{"formula": "P63/mmc Ti2AlN(0001) on P63/mmc WSe2(0001)", "xc": "ML-r2SCAN+rVV10", "shortest film–substrate distance [angstrom]": 2.52}
{"formula": "Pr2O2Se (0001) deposited on ScAlN2 (010) [wurtzite (10-10)]", "xc": "ML-r2SCAN+rVV10", "shortest film–substrate distance [angstrom]": 2.09}
{"formula": "P63/mmc Zr2N2S(0001) on Fm-3m CsF(100)", "xc": "ML-r2SCAN+rVV10", "shortest film–substrate distance [angstrom]": 2.13}
{"formula": "fcc Co (100) deposited on SrCaSi (100)", "xc": "ML-r2SCAN+rVV10", "shortest film–substrate distance [angstrom]": 2.48}
{"formula": "K3Sb (0001) deposited on MgAl2Se4 (0001)", "xc": "ML-r2SCAN+rVV10", "shortest film–substrate distance [angstrom]": 3.37}
{"formula": "Im-3m Mo(110) on Cmcm YGe3(010)", "xc": "ML-r2SCAN+rVV10", "shortest film–substrate distance [angstrom]": 2.58}
{"formula": "PtGe (011) deposited on AlGaAs2 (100) [zincblende (110)]", "xc": "ML-r2SCAN+rVV10", "shortest film–substrate distance [angstrom]": 2.41}
{"formula": "Lu2Si2O7 (110) deposited on hexagonal MoTe2 (0001)", "xc": "ML-r2SCAN+rVV10", "shortest film–substrate distance [angstrom]": 3.09}
{"formula": "Cmc21 Ca3Ti2O7(100) on Pnma Ca2GeO4(101)", "xc": "ML-r2SCAN+rVV10", "shortest film–substrate distance [angstrom]": 2.19}
{"formula": "Cu2ZnSiTe4 (110) deposited on SnO (001)", "xc": "ML-r2SCAN+rVV10", "shortest film–substrate distance [angstrom]": 2.51}
{"formula": "Nb6C5 (11-1) deposited on Na (100)", "xc": "ML-r2SCAN+rVV10", "shortest film–substrate distance [angstrom]": 2.46}
{"formula": "tetragonal YSi2 (001) deposited on Pd5B2 (100)", "xc": "ML-r2SCAN+rVV10", "shortest film–substrate distance [angstrom]": 2.25}
{"formula": "Ni3Se2 (10-11) deposited on V3S (110)", "xc": "ML-r2SCAN+rVV10", "shortest film–substrate distance [angstrom]": 2.27}
{"formula": "orthorhombic BiVO4 (010) deposited on CaPtO3 (011)", "xc": "ML-r2SCAN+rVV10", "shortest film–substrate distance [angstrom]": 2.06}
{"formula": "F-43m GaAs(110) on P-3m1 Ho2O2Se(0001)", "xc": "ML-r2SCAN+rVV10", "shortest film–substrate distance [angstrom]": 1.95}
{"formula": "TiAl (001) deposited on WC (10-11)", "xc": "ML-r2SCAN+rVV10", "shortest film–substrate distance [angstrom]": 2.26}
{"formula": "monoclinic Al2O3 (100) deposited on Cu2GeSe3 (010)", "xc": "ML-r2SCAN+rVV10", "shortest film–substrate distance [angstrom]": 2.60}
{"formula": "Sr3P2O8 (0001) deposited on ZrAl3 (001)", "xc": "ML-r2SCAN+rVV10", "shortest film–substrate distance [angstrom]": 2.14}
{"formula": "Pa-3 RuTe2(100) on C2/m In2Si2O7(010), fit 3", "xc": "ML-r2SCAN+rVV10", "shortest film–substrate distance [angstrom]": 2.43}
{"formula": "YNi2 (110) deposited on Sb2Te2Se (0001)", "xc": "ML-r2SCAN+rVV10", "shortest film–substrate distance [angstrom]": 2.38}
{"formula": "Sr2ZnN2 (001) deposited on SrO (100)", "xc": "ML-r2SCAN+rVV10", "shortest film–substrate distance [angstrom]": 2.56}
{"formula": "Fm-3m Pt(110) on P4/nmm ZrSiSe(001)", "xc": "ML-r2SCAN+rVV10", "shortest film–substrate distance [angstrom]": 2.35}
{"formula": "P-3m1 MgO2H2(0001) on R-3m LiCoO2(10-14)", "xc": "ML-r2SCAN+rVV10", "shortest film–substrate distance [angstrom]": 1.70}
{"formula": "BaNiF6 (11-20) deposited on BaNb4O6 (001), fit 2", "xc": "ML-r2SCAN+rVV10", "shortest film–substrate distance [angstrom]": 2.02}